## amorphous hafnium yttrium tungsten oxynitride (Y/(Hf+Y+W) = 0.13, W/(Hf+Y+W) = 0.09, N/(N+O) = 0.29)
ML-r²SCAN+rVV10 results
remark: a learned potential made the glass
energy of formation from the elements: -3.01 eV atom⁻¹